Surrogate-model predictions

crystal	case	method	remark	transition level above valence band (-1/-2) [eV]
zircon-type ZrSiO<sub>4</sub>	missing oxygen atom neighboring interstitial chlorine	estimated HSE	shallow levels aren't counted	6.19